orthorhombic terbium cobaltite, at 300 K / ML-r2SCAN+U / tunnelling percent of conductivity: 3.6
NaNdTiO4 [P4/nmm], at 300 K / ML-DFT-r2SCAN / tunnelling percent of conductivity: 19.3
As2CuNiO11Sr3 [P21/c], at 300 K / ML-DFT-r2SCAN / tunnelling percent of conductivity: 24.4
ClGdO2 [R-3m], at 300 K / ML-DFT-r2SCAN / tunnelling percent of conductivity: 4.6